Output of a DFT surrogate for known or invented materials.

ML-r²SCAN gives MnNiIr in P21/m a unscreened plasma energy of free electrons of 3.33 eV.
ML-r²SCAN+rVV10 gives CrAl3Te6 in Cm a predicted least direct gap of 0.59 eV.